compound & symmetry & system & functional & work function [eV] \\
\hline
tetragonal SnZr$_2$O$_2$ & #139 & (105)-oriented surface & ML-DFT-r2SCAN & 3.92 \\
cubic Ca$_9$InB$_3$Au$_2$ & #221 & (110)-oriented surface & ML-DFT-r2SCAN & 2.58 \\